These calculated values have been blurred a little, so none is exact

{"compound": "zinc-blende silicon carbide", "system": "C vacancy", "method": "approximate hybrid DFT (HSE06)", "transition level above valence band (+1/0) [eV]": 1.86}
{"compound": "ordered zinc-blende As2GaIn", "system": "interstitial Al diffusion, charge state +3", "method": "approximate DFT (r2SCAN)", "migration barrier (within the (0 0 1) plane) [eV]": 0.69}
{"compound": "silicon-I", "system": "H–Ag defect pair (H_i–Ag_Si)", "method": "approximate hybrid DFT (HSE06)", "remark": "at or just beyond a band edge in HSE06", "transition level below conduction band (+2/+1) [eV]": 0.64}
{"compound": "α-gallium(III) nitride", "system": "Si–Mg defect pair (Si_Ga–Mg_Ga)", "method": "approximate hybrid DFT (HSE06)", "binding energy (positive if they attract) (between neutral defects) [eV]": 3.66}
{"compound": "β-gallia", "system": "interstitial Na diffusion, charge state +1", "method": "approximate hybrid DFT (HSE06)", "migration barrier (along [0 1 0]) [eV]": 0.31}
{"compound": "w-aluminum nitride", "system": "vacancy–Mg defect pair (V_Al–Mg_Al)", "method": "approximate hybrid DFT (HSE06)", "remark": "Mg_Al–v_Al can rearrange into a lower defect; v_Al can rearrange into a lower defect", "binding energy (positive if they attract) (Mg_Al(-1) + v_Al(+1) → Mg_Al–v_Al(0)) [eV]": 0.54}
{"compound": "monoclinic hafnium dioxide", "system": "Sn–Sc defect pair (Sn_Hf–Sc_Hf)", "method": "approximate hybrid DFT (HSE06)", "binding energy (positive if they attract) (Sc_Hf(-1) + Sn_Hf(-2) → Sc_Hf–Sn_Hf(-3)) [eV]": -0.39}
{"compound": "argutite (germanium oxide)", "system": "vacancy–As defect pair (V_Ge–As_Ge)", "method": "approximate hybrid DFT (HSE06)", "remark": "the host may rearrange around As_Ge–v_Ge(0); As_Ge–v_Ge can rearrange into a lower defect; the host may rearrange around v_Ge(-1); v_Ge can rearrange into a lower defect", "binding energy (positive if they attract) (As_Ge(+1) + v_Ge(-1) → As_Ge–v_Ge(0)) [eV]": 1.12}